Properties predicted by machine learning for materials that may not exist (not first-principles results)

non-crystalline magnesium silicon germanium oxide (Si/(Mg+Si+Ge) = 0.1, Ge/(Mg+Si+Ge) = 0.07); ML-r2SCAN+rVV10 (remark: a learned potential made the glass); formation energy per atom: -2.81 eV/atom